Rough figures, taken from calculations and perturbed at random

| Formula | Symmetry | Case | Functional | Remark | Result |
|---|---|---|---|---|---|
| cubic Sc2O3 | Ia-3 | interstitial H with one Zr atom in place of a host Sc atom as its nearest neighbour | approximate HSE06 | - | binding energy (positive if they attract) (Fermi level at the host's own trapped hole's level) -0.14 eV |
| wurtzite GaN | - | Ca_Ga-Fe_Ga complex | approximate HSE06 | - | binding energy (attraction positive) for Ca_Ga(0) + Fe_Ga(0) → Ca_Ga–Fe_Ga(0) 0.38 eV |
| zinc-blende SiGe | F-43m | C on Si's site next to C on Si's site, an ordered alloy | approximate HSE06 | C_Si–C_Si can rearrange into a lower defect; C_Si(0) can rearrange into a lower defect | binding energy (positive if they attract) (C_Si(0) + C_Si(0) → C_Si–C_Si(0)) -0.53 eV |
| cuprite Cu2O | - | chlorine at an oxygen site next to a vacancy on the copper site | approximate HSE06 | the host may rearrange around v_Cu(0) | E_B (neutral) 2.8 eV |
| β-Ga2O3 | C2/m | Ge on Ga's site next to N on O's site | approximate HSE06 | Ge_Ga–N_O(+5) is lower with its parts further apart; Ge_Ga–N_O(+5) may not be converged | binding energy of the complex formed via Ge_Ga(+1) + N_O(+4) → Ge_Ga–N_O(+5) -1.55 eV |
| bulk 2H-MoS2 | - | P on S's site next to interstitial H | approximate HSE06 | - | binding energy of the neutral pair 3 eV |
| HfO2 | Pca21 | N on the O sublattice and Mg occupying one Hf site on neighbouring sites | approximate HSE06 | the host may rearrange around Mg_Hf(0) | binding energy (positive if they attract) (Mg_Hf(0) + N_O(+3) → Mg_Hf–N_O(+3)) 3.67 eV |
| zinc-blende GaSb | - | V_Sb-H_i pair | approximate HSE06 | v_Sb–H_i can rearrange into a lower defect; v_Sb(-1) can rearrange into a lower defect; v_Sb can rearrange into a lower defect | fixed-charge binding energy for v_Sb(-1) + H_i(+1) → v_Sb–H_i(0) 1.7 eV |
| HfSiO4 | I41/amd | phosphorus in place of one silicon atom next to a vacancy on the hafnium site | approximate HSE06 | P_Si–v_Hf can rearrange into a lower defect | complex binding energy, P_Si(+1) + v_Hf(-2) → P_Si–v_Hf(-1) 1.18 eV |
| ZB GaAs | - | vacancy left by a missing Ga atom directly beside Te at a site normally held by As | approximate HSE06 | v_Ga can rearrange into a lower defect | reaction energy gain for Te_As(+1) + v_Ga(-1) → Te_As–v_Ga(0) 0.9 eV |
| α-quartz GeO2 | - | N_O-N_O complex | approximate HSE06 | - | defect-pair binding energy for N_O(0) + N_O(+1) → N_O–N_O(+1) 2.97 eV |
| α-quartz SiO2 | P3221 | N substituting for O and the Mg-on-Si substitution side by side | approximate HSE06 | Mg_Si–N_O can rearrange into a lower defect; the host may rearrange around Mg_Si(0) | defect-pair binding energy for Mg_Si(0) + N_O(+1) → Mg_Si–N_O(+1) 3.78 eV |
| m-ZrO2 | - | substitutional chlorine on the oxygen sublattice next to a H_i interstitial | approximate HSE06 | - | binding energy (positive if they attract) (Fermi level at the conduction band's bottom) 0.22 eV |
| α-Ge | - | As_Ge-B_Ge complex | approximate HSE06 | - | charge-conserving binding energy for As_Ge(+1) + B_Ge(-1) → As_Ge–B_Ge(0) 0.37 eV |
| beta-Si3N4 | - | substitutional C on the N site and the C-on-Si substitution side by side | approximate HSE06 | - | binding energy with pair and constituents neutral 1.32 eV |
| litharge-type SnO | - | V_Sn defect directly beside a vacancy left by a missing O atom | approximate HSE06 | - | equilibrium binding energy at the valence band's top 1.21 eV |
| h-BN | P63/mmc | nearest-neighbour pair of a vacancy on the B sublattice and the N-on-B substitution | approximate HSE06 | v_B can rearrange into a lower defect | binding energy associated with N_B(+1) + v_B(0) → N_B–v_B(+1) 2.95 eV |
| 4H-SiC | - | Si on the C sublattice adjacent to the Sc-on-Si substitution | approximate HSE06 | - | binding energy of the complex formed via Sc_Si(-1) + Si_C(0) → Sc_Si–Si_C(-1) 0.19 eV |
| zinc-blende ZnS | - | Al in place of one Zn atom next to a Na atom occupying a Zn site | approximate HSE06 | - | fixed-charge binding energy for Al_Zn(+1) + Na_Zn(-1) → Al_Zn–Na_Zn(0) 0.82 eV |
| HfZrO4 | Pc | W-on-Hf substitution directly beside a single Al atom replacing Zr, an ordered alloy | approximate HSE06 | - | binding energy (positive if they attract) (between neutral defects) 2.4 eV |
| InGaZnO4 | P2/m | Ga_Zn-V_In pair, an ordered alloy | approximate HSE06 | Ga_Zn–v_In(0) can rearrange into a lower defect; Ga_Zn–v_In can rearrange into a lower defect; the host may rearrange around v_In(0) | E_B (neutral) 1.49 eV |
| 2H-WSe2 | - | 1NN complex of substitutional Ta on the W site with a vacant W site | approximate HSE06 | - | equilibrium binding energy at the valence band's top 0.12 eV |
| 2H-WS2 | P63/mmc | missing W atom beside a vacant S site | approximate HSE06 | a lower state of v_S–v_W(-1) may be missing | binding energy (Fermi level at mid-gap) 1.98 eV |
| fluorite CaF2 | - | O_F substitutional defect as a nearest neighbour of O at a site normally held by F | approximate HSE06 | the host may rearrange around O_F(+2) | binding energy (positive if they attract) (Fermi level at the host's own trapped hole's level) 3.11 eV |
| rock-salt MgO | - | complex of a single Mg vacancy and Ti substituting for Mg at nearest-neighbour separation | approximate HSE06 | - | complex binding energy for total charge -1 0.81 eV |
| alpha-Al2O3 | R-3c | Si_Al substitution beside La replacing an Al atom | approximate HSE06 | - | binding energy (positive if they attract) (Fermi level at mid-gap) 0.21 eV |
| hexagonal La2O3 | - | nearest-neighbor pair of the La vacancy and an Al_La substitution | approximate HSE06 | the host may rearrange around Al_La–v_La(0); Al_La–v_La can rearrange into a lower defect; the host may rearrange around v_La(0) | binding energy when E_F lies at the host's own trapped hole's level 0.07 eV |
| wurtzite BeO | P63mc | V_O-V_O pair | approximate HSE06 | v_O–v_O(+4) may not be converged | binding energy (positive if they attract) (v_O(+2) + v_O(+2) → v_O–v_O(+4)) -2.33 eV |
| Si2N2O | Cmc21 | 1NN complex of the B-on-Si substitution with N substituting for O | approximate HSE06 | - | neutral binding energy 2.13 eV |
| rhombohedral LaAlO3 | - | one H atom in an interstitial position in the first coordination shell of a single Ca atom replacing La | approximate HSE06 | - | binding energy (positive if they attract) (Fermi level at mid-gap) 0.54 eV |
| wurtzite AlN | - | complex of a C_N substitution and a H_i interstitial | approximate HSE06 | - | energy gain upon C_N(0) + H_i(+1) → C_N–H_i(+1) 0.64 eV |
| zinc-blende BAs | - | As on the B sublattice adjacent to an empty B lattice site | approximate HSE06 | - | energy lowering upon pairing, As_B(+2) + v_B(-1) → As_B–v_B(+1) 1.7 eV |